ML-r2SCAN+rVV10 predicts that amorphous Al2O3-ZnO-CaO (molar ratio 56.2:31.2:12.5) (remark: a learned potential made the glass) has a ρ of 3.47 g/cc.
ML-r2SCAN meta-GGA gives amorphous Co64Ba25C11 (remark: a learned potential made the glass) a ρ of 6.21 g/cc.
ML-r2SCAN+rVV10 predicts that amorphous B42Si36Ta22 oxide (remark: a learned potential made the glass) has a ρ of 3.45 g/cc.
ML-r2SCAN+rVV10 predicts that amorphous S79Ge14In7 (remark: a learned potential made the glass) has a ρ of 2.69 g/cc.